At the ML-r2SCAN level, a CoIr gate on amorphous zirconia (remark: a learned potential made the glass) shows an unrelaxed work of separation of 2.13 J/m2.

According to ML-r2SCAN, a crystalline TaAlN2 gate on amorphous alumina (remark: a learned potential made the glass) has an unrelaxed work of separation of 2.26 J/m2.